Machine-learning estimates, not calculations

Q: What does estimated r2SCAN+rVV10 give for a film of LaZn₅(0001) [P6/mmm] on Na(110) [Im3̄m]?
A: The work of separation W_sep is 1.24 J m-2.

Task: estimate the estimated r2SCAN+rVV10 result for a film of NdCd(110) [Pm3̄m] on Cu(110) [Fm3̄m].
Answer: work of separation W_sep 2.61 J m-2

Q: What does estimated r2SCAN+rVV10 give for a film of Al(100) [Fm3̄m] on Mo₃Si(100) [Pm3̄n]?
A: The work of separation W_sep is 4.03 J m-2.

Task: estimate the estimated r2SCAN+rVV10 result for I4/mcm W2B(001) on Pca21 CoAsS(010) (remark: this method failed a lab check: work of separation).
Answer: work of separation W_sep 3.7 J m-2

Q: What does estimated r2SCAN+rVV10 give for a film of TiSe(101̄0) [P6₃/mmc] on LaRh₂(100) [Fd3̄m]?
A: The work of separation W_sep is 2.2 J m-2.

Q: What does estimated r2SCAN+rVV10 give for a film of Co₂FeAl(100) [Fm3̄m] on MgMoN₂(101̄2) [P6₃/mmc] (remark: this method failed a lab check: work of separation)?
A: The work of separation W_sep is 4.01 J m-2.

Q: What does estimated r2SCAN+rVV10 give for Pm-3m ThTe(110) on Pm-3m BaMoO3(100)?
A: The work of separation W_sep is 2.28 J m-2.

Q: What does estimated r2SCAN+rVV10 give for a film of ScB₂(101̄1) [P6/mmm] on Zr(0001) [P6₃/mmc]?
A: The work of separation W_sep is 3.74 J m-2.

Task: estimate the estimated r2SCAN+rVV10 result for a film of YB₆(111) [Pm3̄m] on Ca₂SnO₄(010) [Pbam] (remark: this method failed a lab check: work of separation).
Answer: work of separation W_sep 2.03 J m-2

Task: estimate the estimated r2SCAN+rVV10 result for a film of RuB₂(001) [Pmmn] on Ta₂N(101̄0) [P3̄1m].
Answer: work of separation W_sep 4.05 J m-2

Q: What does estimated r2SCAN+rVV10 give for a film of YP(100) [Fm3̄m] on TmNiSb(110) [F4̄3m] (remark: this method failed a lab check: work of separation)?
A: The work of separation W_sep is 1.43 J m-2.

Q: What does estimated r2SCAN+rVV10 give for a film of MgB₄(101) [Pnma] on Na₃OCl(100) [Pm3̄m]?
A: The work of separation W_sep is 2.04 J m-2.

Q: What does estimated r2SCAN+rVV10 give for a film of Si₃N₄(101̄0) [P31c] on RbCl(110) [Fm3̄m]?
A: The work of separation W_sep is 1.12 J m-2.

Task: estimate the estimated r2SCAN+rVV10 result for Pm-3m FeNi3(110) on P-4m2 AlInAs2(112) [zincblende (110)] (remark: this method failed a lab check: work of separation).
Answer: work of separation W_sep 2.71 J m-2

Q: What does estimated r2SCAN+rVV10 give for a film of K₂SO₄(100) [Pnma] on LaBO₃(011) [Pnma]?
A: The work of separation W_sep is 0.93 J m-2.

Task: estimate the estimated r2SCAN+rVV10 result for a film of Co(100) [Fm3̄m] on HoTl(111) [Pm3̄m].
Answer: work of separation W_sep 2.92 J m-2